These calculated values have been blurred a little, so none is exact

[approximate HSE] HfZrO4 [Pc], Al on Zr's site next to F on O's site, an ordered alloy: transition level above valence band (-1/-2) = 5.94 eV